Output of a DFT surrogate for known or invented materials (not simulated directly)

ML-r2SCAN+D3 gives glassy Si<sub>8</sub>As<sub>7</sub>Sb<sub>14</sub>Se<sub>12</sub>S<sub>59</sub> (remark: a learned potential made the glass) a formation energy per atom of -0.20 eV per atom.